Machine-learning estimates, not calculations

{"formula": "titanium monoboride (101) [Pnma]/calcium(110) [Fm-3m] interface", "xc": "ML-estimated r²SCAN+rVV10", "work of separation (WoS) [J/m^2]": 2.26}
{"formula": "tungsten mononitride (10-10) [P-6m2]/niobium carbide (100) [Fm-3m] interface", "xc": "ML-estimated r²SCAN+rVV10", "work of separation (WoS) [J/m^2]": 1.06}
{"formula": "Co2MnGa(111) [Fm-3m]/Nb6C5(110) [C2/m] interface", "xc": "ML-estimated r²SCAN+rVV10", "work of separation (WoS) [J/m^2]": 4.57}
{"formula": "Pm-3n Mo3Ge(100) on P42/nmc HfO2(001)", "xc": "ML-estimated r²SCAN+rVV10", "remark": "this method failed a lab check: work of separation", "work of separation (WoS) [J/m^2]": 1.94}
{"formula": "Pa-3 CuS2(110) on Pm-3m SrTiO3(110)", "xc": "ML-estimated r²SCAN+rVV10", "remark": "this method failed a lab check: work of separation", "work of separation (WoS) [J/m^2]": 1}
{"formula": "vanadium diboride (10-11) [P6/mmm]/Zr2InN(0001) [P63/mmc] interface", "xc": "ML-estimated r²SCAN+rVV10", "work of separation (WoS) [J/m^2]": 4.28}
{"formula": "Zr3Te(100) [I-4]/titanium aluminide (101) [P4/mmm] interface", "xc": "ML-estimated r²SCAN+rVV10", "work of separation (WoS) [J/m^2]": 2.86}
{"formula": "sodium(100) [Im-3m]/Nb2Se(001) [C2/m] interface", "xc": "ML-estimated r²SCAN+rVV10", "work of separation (WoS) [J/m^2]": 0.62}